# Neural-network predictions for real and hypothetical materials (not calculations)

Crystal & Symmetry & System & Functional & Remark & Result \\
\hline
Y3Ir2Sn4 & C2/m & - & ML-DFT-r2SCAN & - & N(E_F) including spin-orbit coupling 0.461 per eV per atom \\
LiCdSb & P4/nmm & Mg_Li, Δμ at the growth limit of lowest defect ΔH_f & ML-r2SCAN+rVV10 with HSE06 band edges & further charges may be stable & defect formation energy ΔH_D,q (q = 0, E_F = E_V) 0.77 eV \\
Ag2FeScO4 & P-3m1 & - & ML-r2SCAN+U shifted to the HSE06 gap & - & RI at 589 nm (polarization ⊥ c) 2.55 \\
Ba3NdGa3Fe3Pt6 & P4/mmm & - & ML-DFT-r2SCAN & - & hyperbolic window width 0.000 eV \\
(001) cadmium oxide surface & P4_2/mnm & from the bulk band edges & ML-DFT-HSE06 & - & conduction band minimum below the vacuum level 4.85 eV \\
PbCa7In6V2O23 & P1 & - & ML-r2SCAN+U & - & splitting between the top valence band and the next same-spin band 0.010 eV \\
K4CaU3O12 & Pmn21 & - & ML-r2SCAN shifted to the HSE06 gap & - & V-number 24.2 \\
Rb3ScAs2 & Ibam & 300 K & ML-DFT-r2SCAN & - & polycrystalline lattice thermal conductivity (100 nm grain size) 0.68 W/mK \\
Sr2RhIrGa & P4/nmm & - & ML-DFT-r2SCAN & - & unscreened Drude plasma energy 2.87 eV \\
ordered AlAs0.5P0.5 & P-4m2 & As_P, Δμ at the growth limit of lowest defect ΔH_f & ML-r2SCAN with HSE06 band edges & further charges may be stable & defect formation energy ΔH_D,q (q = 0, E_F = E_V) -0.02 eV \\
YCo2F7 & Cm & - & ML-r2SCAN+U & - & volume magnetization μ_0M 0.004 T \\
Ca2Co & P-3m1 & - & ML-r2SCAN+rVV10 & - & transverse elastic wave velocity v_t 2.09 km/s \\